Machine-learning estimates, not calculations

LaSe(100) [Fm-3m] deposited on Pm(0001) [P6₃/mmc] by surrogate r2SCAN+rVV10 → work of separation 1.4 J m-2
Fm-3m Pt(100) on P-31m BaSb2O6(10-12) by surrogate r2SCAN+rVV10 (remark: this method failed a lab check: work of separation) → work of separation 1.55 J m-2